Machine-learning estimates, not calculations

According to surrogate r²SCAN+rVV10, Fm-3m VH2(111) on R-3m B6As(0001) (remark: this method failed a lab check: work of separation) has a work of separation W$_{sep}$ of 3.04 J m⁻².
According to surrogate r²SCAN+rVV10, a film of ScPd$_{3}$(111) [Pm$\bar{3}$m] on GaAs(110) [F$\bar{4}$3m] (remark: this method failed a lab check: work of separation) has a work of separation W$_{sep}$ of 1.94 J m⁻².
At the surrogate r²SCAN+rVV10 level, a film of ThRh$_{3}$(100) [Pm$\bar{3}$m] on KCl(100) [Fm$\bar{3}$m] (remark: this method failed a lab check: work of separation) shows a work of separation W$_{sep}$ of 0.53 J m⁻².
At the surrogate r²SCAN+rVV10 level, a film of PdCoO$_{2}$(01$\bar{1}$5) [R$\bar{3}$m] on SrBi$_{2}$O$_{4}$(100) [C2/m] (remark: this method failed a lab check: work of separation) shows a work of separation W$_{sep}$ of 0.84 J m⁻².
At the surrogate r²SCAN+rVV10 level, Mg(0001)/BaO-terminated BaZrO$_{3}$(001) (remark: this method failed a lab check: a work of adhesion's change between two substrates) shows a work of separation W$_{sep}$ of 0.6 J m⁻².
At the surrogate r²SCAN+rVV10 level, I4/mmm Bi2O2Se(112) on P4mm BaTiO3(100) shows a work of separation W$_{sep}$ of 0.77 J m⁻².
At the surrogate r²SCAN+rVV10 level, a film of DyCl$_{3}$(001) [Cmcm] on CuGaS$_{2}$(110) [I$\bar{4}$2d] shows a work of separation W$_{sep}$ of 0.24 J m⁻².
According to surrogate r²SCAN+rVV10, a film of PdGa(100) [P2$_{1}$3] on Ca$_{2}$Ge(001) [Pnma] (remark: this method failed a lab check: work of separation) has a work of separation W$_{sep}$ of 1.77 J m⁻².
At the surrogate r²SCAN+rVV10 level, a film of RuAl(110) [Pm$\bar{3}$m] on SnTe(110) [Fm$\bar{3}$m] (remark: this method failed a lab check: work of separation) shows a work of separation W$_{sep}$ of 1.98 J m⁻².
According to surrogate r²SCAN+rVV10, a film of ZnGa$_{2}$O$_{4}$(100) [Fd$\bar{3}$m] on AgCoO$_{2}$(10$\bar{1}$0) [P6$_{3}$/mmc] has a work of separation W$_{sep}$ of 1.1 J m⁻².
At the surrogate r²SCAN+rVV10 level, a film of LuMg(100) [Pm$\bar{3}$m] on HfB$_{12}$(111) [Fm$\bar{3}$m] shows a work of separation W$_{sep}$ of 4.91 J m⁻².
At the surrogate r²SCAN+rVV10 level, a film of NdScO$_{3}$(101) [Pnma] on LiF(100) [Fm$\bar{3}$m] shows a work of separation W$_{sep}$ of 0.96 J m⁻².
According to surrogate r²SCAN+rVV10, P-62m Pt2Ge(10-10) on P63/mmc Hf(10-11) has a work of separation W$_{sep}$ of 4.78 J m⁻².
According to surrogate r²SCAN+rVV10, a film of WC(11$\bar{2}$0) [P$\bar{6}$m2] on NdRhO$_{3}$(001) [Pnma] (remark: this method failed a lab check: work of separation) has a work of separation W$_{sep}$ of 3.36 J m⁻².
At the surrogate r²SCAN+rVV10 level, a film of Mg(0001) [P6$_{3}$/mmc] on NdPt$_{2}$(100) [Fd$\bar{3}$m] shows a work of separation W$_{sep}$ of 2.44 J m⁻².
At the surrogate r²SCAN+rVV10 level, a film of PtTe(0001) [R$\bar{3}$m] on Sr$_{2}$NI(0001) [R$\bar{3}$m] (remark: this method failed a lab check: work of separation) shows a work of separation W$_{sep}$ of 0.25 J m⁻².
At the surrogate r²SCAN+rVV10 level, a film of MgTa$_{2}$O$_{6}$(100) [P4$_{2}$/mnm] on IrF$_{3}$(10$\bar{1}$1) [R$\bar{3}$c] shows a work of separation W$_{sep}$ of 1.26 J m⁻².
According to surrogate r²SCAN+rVV10, a film of WC(10$\bar{1}$0) [P$\bar{6}$m2] on Al$_{4}$CO$_{4}$(010) [Cmc2$_{1}$] (remark: this method failed a lab check: work of separation) has a work of separation W$_{sep}$ of 1.48 J m⁻².
At the surrogate r²SCAN+rVV10 level, In(101)/Ti-terminated Ti$_{5}$Si$_{3}$(10$\bar{1}$1) (remark: this method has passed no lab check, and failed one on pairs that react) shows a work of separation W$_{sep}$ of 2.44 J m⁻².
At the surrogate r²SCAN+rVV10 level, Cmcm NiB(010) on P63/mmc Ho(10-10) shows a work of separation W$_{sep}$ of 3.42 J m⁻².
According to surrogate r²SCAN+rVV10, a film of Ni$_{3}$C(10$\bar{1}$4) [R$\bar{3}$c] on SrHg(100) [Pm$\bar{3}$m] has a work of separation W$_{sep}$ of 2.79 J m⁻².
According to surrogate r²SCAN+rVV10, a film of NbAs(101) [I4$_{1}$md] on TiO(201) [C2/m] has a work of separation W$_{sep}$ of 2.36 J m⁻².
At the surrogate r²SCAN+rVV10 level, Ir(111)/PtSi(210) (remark: this method has passed no lab check, and failed one on pairs that react) shows a work of separation W$_{sep}$ of 3.61 J m⁻².
According to surrogate r²SCAN+rVV10, I4/mcm Hf2Ge(211) on Fm-3m Ag(111) has a work of separation W$_{sep}$ of 2.46 J m⁻².